# Properties predicted by machine learning for materials that may not exist (not calculations)

Task: estimate the ML-DFT (r2SCAN) result for the (111) facet of cubic Ag₁₂Si (space group Im3̄).
Answer: work function 4.45 eV

Q: What does ML-DFT (r2SCAN) give for the (112) facet of orthorhombic Y₂PaRu₂ (space group Immm)?
A: The work function is 3.35 eV.

Task: estimate the ML-DFT (r2SCAN) result for the (201̄) facet of monoclinic Cu₈Tc (space group C2/m).
Answer: work function 4.66 eV

Task: estimate the ML-DFT (r2SCAN) result for the (312̄) facet of monoclinic Cu₂Pt₅ (space group C2/c).
Answer: work function 5.50 eV

Task: estimate the ML-DFT (r2SCAN) result for the (111) facet of cubic Si₃Co (space group Pm3̄n).
Answer: work function 4.77 eV

Q: What does ML-DFT (r2SCAN) give for the (100) facet of tetragonal Ti₂TcBe (space group P4/mmm)?
A: The work function is 3.72 eV.

Q: What does ML-DFT (r2SCAN) give for the (111) facet of cubic Zr₂SiN₄ (space group Fd3̄m)?
A: The work function is 3.60 eV.

Q: What does ML-DFT (r2SCAN) give for the (0001) facet of hexagonal Zr₂FeRh₃ (space group P6₃/mmc)?
A: The work function is 3.55 eV.